Machine-learning estimates, not calculations

{"compound": "P42/mnm CoGa3(111) on R-3m Bi3Se4(0001)", "method": "estimated r2SCAN+rVV10", "W_sep [J m-2]": 0.91}
{"compound": "film of Ce(111) on MoC(10−10)", "method": "estimated r2SCAN+rVV10", "remark": "this method has passed no lab check, and failed one on pairs that react", "W_sep [J m-2]": 4.36}
{"compound": "Sr2Ta2O7(010) [Cmcm] with an Ir2P(110) [Fm-3m] overlayer", "method": "estimated r2SCAN+rVV10", "remark": "this method failed a lab check: work of separation", "W_sep [J m-2]": 1.08}
{"compound": "La2O3(110) [Ia-3] with an Ir(110) [Fm-3m] overlayer", "method": "estimated r2SCAN+rVV10", "remark": "this method failed a lab check: work of separation", "W_sep [J m-2]": 2.26}
{"compound": "Li(110) on HfSi(111) (FeB structure)", "method": "estimated r2SCAN+rVV10", "remark": "this method has passed no lab check, and failed one on pairs that react", "W_sep [J m-2]": 1.85}
{"compound": "NaRhO2(0001) [R-3m] with an InTaO4(010) [P2/c] overlayer", "method": "estimated r2SCAN+rVV10", "W_sep [J m-2]": 1.12}
{"compound": "Co(0001) [P63/mmc] with a PtSn(10-10) [P63/mmc] overlayer", "method": "estimated r2SCAN+rVV10", "W_sep [J m-2]": 2.54}
{"compound": "ScAlN2(100) [Pmc21] [wurtzite (11-20)] with an YZn(100) [Pm-3m] overlayer", "method": "estimated r2SCAN+rVV10", "remark": "this method failed a lab check: work of separation", "W_sep [J m-2]": 2.3}
{"compound": "BaF2(110) [Fm-3m] with a Zr5Te4(100) [I4/m] overlayer", "method": "estimated r2SCAN+rVV10", "remark": "this method failed a lab check: work of separation", "W_sep [J m-2]": 0.52}
{"compound": "Immm Na2PtO2(010) on Fm-3m NaF(100)", "method": "estimated r2SCAN+rVV10", "W_sep [J m-2]": 0.78}
{"compound": "CaMg2Sb2(0001) [P-3m1] with a TiO(001) [C2/m] overlayer", "method": "estimated r2SCAN+rVV10", "remark": "this method failed a lab check: work of separation", "W_sep [J m-2]": 1.16}
{"compound": "Fm-3m ZrO2(110) on Fm-3m NaBr(110)", "method": "estimated r2SCAN+rVV10", "W_sep [J m-2]": 0.52}